Values estimated by a neural network for materials that may not exist (not calculations):

Compound	Symmetry	Method	Remark	Result
crystalline TaYN2/a-HfSiO4	-	ML-r²SCAN	a learned potential made the glass; this method failed a lab check	gate electrode EWF 4.07 eV
ordered TiMo0.5W0.5O5(-111) surface	P-1, #2	ML-r²SCAN	-	IP 8.07 eV